Neural-network predictions for possibly hypothetical materials (not calculations).

formula	functional	remark	Young's modulus [GPa]
melt-quenched amorphous Si-P-Al-O (cation ratio Si:P:Al = 74:14:12)	ML-r²SCAN+rVV10	a learned potential made the glass	66
melt-quenched amorphous boron-carbon-nitrogen (63 at.% B, 17 at.% C and 20 at.% N, ρ = 2.341 g/cm³)	ML-r²SCAN+rVV10	a learned potential made the glass	281
amorphous Pt50Si34La16 oxynitride with 27% N	ML-r²SCAN+rVV10	a learned potential made the glass	90
amorphous cobalt-tantalum (76 at.% Co and 24 at.% Ta)	ML-r2SCAN	a learned potential made the glass; the modulus is about 15% above a fully relaxed glass's	171
melt-quenched amorphous Hf-Zr-Y-O (cation ratio Hf:Zr:Y = 53:31:16)	ML-r²SCAN+rVV10	a learned potential made the glass	141
melt-quenched amorphous Si₃₀.₇Y₉.₂O₃₀.₁N₃₀.₁	ML-r²SCAN+rVV10	a learned potential made the glass	142
amorphous Ti84Nb11Pb5 oxide	ML-r²SCAN+rVV10	a learned potential made the glass	110
amorphous Mo61Si39 oxide	ML-r²SCAN+rVV10	a learned potential made the glass	44.2
melt-quenched amorphous IGTO (Sn:Ga:In = 65:21:14)	ML-r²SCAN+rVV10	a learned potential made the glass	127
melt-quenched amorphous Ta-Al-Ti-Nb-O (cation ratio Ta:Al:Ti:Nb = 45:24:24:7)	ML-r²SCAN+rVV10	a learned potential made the glass	103
amorphous iron-nickel-boron (63 at.% Fe, 26 at.% Ni and 11 at.% B)	ML-r2SCAN	a learned potential made the glass; the modulus is about 15% above a fully relaxed glass's	146
amorphous W52B39Co9	ML-r2SCAN	a learned potential made the glass; the modulus is about 15% above a fully relaxed glass's	296
amorphous Fe88Ca12 oxynitride with 59% N	ML-r²SCAN+rVV10	a learned potential made the glass	112
melt-quenched amorphous Si-Ge-Pb-O (cation ratio Si:Ge:Pb = 54:37:9)	ML-r²SCAN+rVV10	a learned potential made the glass	52.3
melt-quenched amorphous germanium-antimony-selenium-sulfur (14 at.% Ge, 20 at.% Sb, 10 at.% Se and 56 at.% S)	ML-r²SCAN+rVV10	a learned potential made the glass	16.9
melt-quenched amorphous niobium-arsenic-selenium (43 at.% Nb, 36 at.% As and 21 at.% Se)	ML-r²SCAN+rVV10	a learned potential made the glass	80
a-SiLaBON (31.4 at.% Si, 5.7 at.% La, 3.7 at.% B, 23.7 at.% O and 35.5 at.% N)	ML-r²SCAN+rVV10	a learned potential made the glass	140
melt-quenched amorphous Si₀.₉₂₇N₀.₀₇₃:H (18 at.% H, ρ = 2.355 g/cm³)	ML-r²SCAN+rVV10	a learned potential made the glass	109
amorphous cobalt-niobium (93 at.% Co and 7 at.% Nb)	ML-r2SCAN	a learned potential made the glass; the modulus is about 15% above a fully relaxed glass's	161
amorphous C40H41Si19 at 2.137 g/cm³	ML-r²SCAN+rVV10	a learned potential made the glass	143
melt-quenched amorphous Hf₁₉.₉Zr₁₀.₁Si₆.₁O₄₇.₃N₁₆.₆	ML-r²SCAN+rVV10	a learned potential made the glass	145
amorphous Si38La26Zr19Fe17 oxynitride with 24% N	ML-r²SCAN+rVV10	a learned potential made the glass	99
melt-quenched amorphous Zn-doped Ta₂O₅ (17 cation % Zn)	ML-r²SCAN+rVV10	a learned potential made the glass	93
melt-quenched amorphous Si/Al-doped HfO₂ (9 cation % Si and 9 cation % Al)	ML-r²SCAN+rVV10	a learned potential made the glass	144